# ML estimates

With ML-r²SCAN+rVV10, we obtain for amorphous Hf oxynitride with 15% N (remark: a learned potential made the glass) a modulus of elasticity in tension of 158 GPa.

With ML-r2SCAN, we obtain for La-doped Ru at 550 K a ΔG_seg at grain boundaries of -1.62 eV.

With ML-HSE06, we obtain for Cl incorporated on the Se sublattice (Cl_{Se}) in hexagonal WSe2 (space group No. 194) (remark: further charges may be stable) a (0/+) donor level above the valence band of 1.14 eV.

Calculations on a crystalline MoLaC2 gate electrode on amorphous ZrO2 with ML-r2SCAN (remark: a learned potential made the glass) yield an unrelaxed W_sep of 2.97 J/m^2.